Estimated by a model fitted to DFT

* 4H-SiC, F occupying one C site and S at a site normally held by C on neighbouring sites: estimated HSE06 binding energy (attraction positive) for F_C(+1) + S_C(0) → F_C–S_C(+1) 1.61 eV
* α-Al2O3, Nb_Al-H_i complex: ML-HSE06 fixed-charge binding energy (q = -2) 0.75 eV
* HfO2 (Pca21), substitutional fluorine on the oxygen sublattice paired with lutetium at a hafnium site: ML-estimated HSE06 charge-neutral pair binding energy 5.49 eV